ML-r²SCAN+rVV10 predicts that ZnSrCl₄ [Pnna, No. 52] (remark: without LO-TO splitting) has a highest zone-center phonon frequency of 316 cm-1.
ML-r²SCAN+rVV10 with HSE06 band edges gives I4/mmm Sr3Ti2O7(001) on I-42d CuInS2(101) a valence offset (film less substrate) of -0.79 eV.
ML-r²SCAN+rVV10 predicts that a neutral Te vacancy in MgTe [P63mc] (Te-rich) has a formation energy of 4.03 eV.
ML-r2SCAN gives the (001) ZnGeAsP surface [I2₁2₁2₁, No. 24] a surface energy of 0.84 J/m2.
ML-r2SCAN predicts that NbAlLaKO₆ [F4̄3m, No. 216] has a mean electron effective mass of 1.52 m_e.
an ML model of a learned potential predicts that amorphous As₁₃Ge₂₉Se₅₄Si₄ has a density of 4.25 g/cm³.
ML-RPBE predicts that the (311) Pd₅CuTe₈ surface [F4̄3m, No. 216] has an adsorption energy of OH by RPBE of 0.77 eV.
ML-r²SCAN+rVV10 predicts that 1L-MoTe₂ in contact with HfTe₂ has a unrelaxed work of separation of 0.27 J/m².